Estimated by a model fitted to DFT

Q: What does estimated r2SCAN+rVV10 give for Mo3Te4 (10-11) [R-3]/Ba3V2O8 (0001) [R-3m] (remark: this method failed a lab check: work of separation)?
A: The W_sep is 0.35 J/m2.

Q: What does estimated r2SCAN+rVV10 give for GaAs (111)A [F-43m]/SrAgP (10-10) [P63/mmc]?
A: The W_sep is 0.95 J/m2.

Task: estimate the estimated r2SCAN+rVV10 result for Pd (110) [Fm-3m]/RuAl (111) [Pm-3m].
Answer: W_sep 4.66 J/m2

Task: estimate the estimated r2SCAN+rVV10 result for CaTe (100) [Fm-3m]/NiO (100) [Fm-3m].
Answer: W_sep 0.66 J/m2

Q: What does estimated r2SCAN+rVV10 give for R-3m PdCoO2(01-15) on I4/m Nb5Se4(100)?
A: The W_sep is 1.4 J/m2.

Task: estimate the estimated r2SCAN+rVV10 result for P42/mnm MoO2(101) on Fm-3m Cu(100).
Answer: W_sep 1.88 J/m2

Task: estimate the estimated r2SCAN+rVV10 result for P63/mmc Hf2S(10-12) on Fm-3m Au(110).
Answer: W_sep 3.78 J/m2

Q: What does estimated r2SCAN+rVV10 give for AuZn (110) [Pm-3m]/CaCd2As2 (0001) [P-3m1] (remark: this method failed a lab check: work of separation)?
A: The W_sep is 1.11 J/m2.

Task: estimate the estimated r2SCAN+rVV10 result for Cd (0001) [P63/mmc]/BaMoO4 (112) [I41/a] (remark: this method failed a lab check: work of separation).
Answer: W_sep 0.43 J/m2

Task: estimate the estimated r2SCAN+rVV10 result for Au (100) [Fm-3m]/Cs (100) [Im-3m].
Answer: W_sep 1.29 J/m2

Q: What does estimated r2SCAN+rVV10 give for Ba2CaWO6 (110) [I4/m]/ZnTe (100) [F-43m]?
A: The W_sep is 1.19 J/m2.

Task: estimate the estimated r2SCAN+rVV10 result for Fe(110) on V-ended V3Si(111) (A15 structure) (remark: this method has passed no lab check, and failed one on pairs that react).
Answer: W_sep 4.95 J/m2

Task: estimate the estimated r2SCAN+rVV10 result for Al3Sc(111) on Ti-ended PbTiO3(100) (tetragonal perovskite structure) (remark: this method failed a lab check: a work of adhesion's change between two substrates).
Answer: W_sep 1.51 J/m2

Q: What does estimated r2SCAN+rVV10 give for HgF2 (111) [Fm-3m]/SrF2 (111) [Fm-3m]?
A: The W_sep is 1.17 J/m2.

Task: estimate the estimated r2SCAN+rVV10 result for Ni (001) bonded to LaScO3 (001) (remark: this method failed a lab check: a work of adhesion's change between two substrates).
Answer: W_sep 1.84 J/m2

Task: estimate the estimated r2SCAN+rVV10 result for Fd-3m HfW2(110) on Pnma GeSe(001) (remark: this method failed a lab check: work of separation).
Answer: W_sep 3.41 J/m2

Task: estimate the estimated r2SCAN+rVV10 result for Ag (110) [Fm-3m]/BeTe (111)B [F-43m] (remark: this method failed a lab check: work of separation).
Answer: W_sep 1.03 J/m2

Task: estimate the estimated r2SCAN+rVV10 result for CoPt (100) [P4/mmm]/Pd3S (111) [Cmcm].
Answer: W_sep 3.42 J/m2

Task: estimate the estimated r2SCAN+rVV10 result for AlInN2 (100) [Pmc21] [wurtzite (11-20)]/CaZrO3 (010) [Pnma].
Answer: W_sep 2.74 J/m2

Task: estimate the estimated r2SCAN+rVV10 result for Zn (0001) bonded to LaOCl (001) (remark: this method failed a lab check: a work of adhesion's change between two substrates).
Answer: W_sep 0.34 J/m2

Task: estimate the estimated r2SCAN+rVV10 result for Ti5Al2C3 (0001) [R-3m]/PtTe2 (0001) [P-3m1].
Answer: W_sep 2.54 J/m2

Task: estimate the estimated r2SCAN+rVV10 result for NaYS2 (0001) [R-3m]/K2PtCl6 (110) [Fm-3m].
Answer: W_sep 0.39 J/m2

Q: What does estimated r2SCAN+rVV10 give for Fe3C (010) [Pnma]/PtCoO2 (0001) [R-3m]?
A: The W_sep is 6.18 J/m2.

Q: What does estimated r2SCAN+rVV10 give for PtSi (101) [Pnma]/Al (100) [Fm-3m]?
A: The W_sep is 2.62 J/m2.